1. BaTiNbZn9 (Imm2): ML-r²SCAN plasma frequency 2.64 eV